Rough figures, taken from calculations and perturbed at random.

For a system consisting of an YC2/c-BN(110) Schottky contact (remark: this method failed its lab check), the approximate r2SCAN with HSE06 band edges electron injection barrier is about 3.26 eV.
With approximate PBE0, the binding energy (energy cost of separating the pair) for Hf_Ga^{•} + O_i^{×} ⇌ (Hf_Ga–O_i)^{•} for an O self-interstitial paired with a Hf-for-Ga substitution in beta-gallium oxide is about 0.18 eV.
For a Zn-for-Al substitution paired with a C-for-N substitution in aluminum nitride (AlN), approximate HSE gives the metastable (2+/+) CTL below the CBM as 4.4 eV.
Turning to Co migration by the interstitial mechanism in BAs (F-43m, zinc-blende, charge +1, unpaired electrons: 2), the approximate HSE migration barrier in all three dimensions amounts to about 2.2 eV.
